1. Ba2ZnGe3 (Fmmm): ML-r2SCAN ρλ 27.6 ×10⁻¹⁶ Ω m²
2. Ga$_3$Ge$_3$Ir$_2$ (Pm): ML-r2SCAN mass density 9.5 g cm⁻³
3. Dy2In4Te2S (P6/mmm): ML-r2SCAN average volume per atom 28.4 Å^3/atom
4. Sr$_7$Nb$_2$V$_6$O$_{23}$ (I4mm): ML-r2SCAN energy of the lowest non-ferromagnetic order relative to the ferromagnetic state -7 meV per magnetic atom